Surrogate-model predictions

cubic Y2O3 [Ia-3], Ge on Y's site next to Se on O's site | ML-HSE (remark: shallow levels aren't counted) | trap level Et − Ev (+/-): 3.76 eV
h-BN [P63/mmc], Cu on B's site next to N on B's site | surrogate HSE (remark: shallow levels aren't counted) | trap level Et − Ev (+/0): 1.08 eV
diamond cubic Si [Fd-3m], Bi on Si's site next to interstitial K | ML-HSE (remark: shallow levels aren't counted) | trap level Et − Ev (2+/0): 0.91 eV
monoclinic HfO2, interstitial nitrogen complexed with interstitial vanadium | ML-HSE (remark: shallow levels aren't counted) | trap level Et − Ev (0/-): 3.95 eV